Estimates for ideal, clean interfaces

crystal & theory & remark & W_sep [J/m2] \\
\hline
NbGa3(101) with a PtGe(011) overlayer & ML-predicted r²SCAN+rVV10 & - & 2.28 \\
Ga2AsP(001) [zincblende (100)] with a TaSb2(001) overlayer & ML-predicted r²SCAN+rVV10 & this method failed a lab check: work of separation & 2.01 \\
NaInS2(10-14) with a Sb(0001) overlayer & ML-predicted r²SCAN+rVV10 & this method failed a lab check: work of separation & 0.33 \\
CuAu(001) with an Ir(111) overlayer & ML-predicted r²SCAN+rVV10 & - & 4.21 \\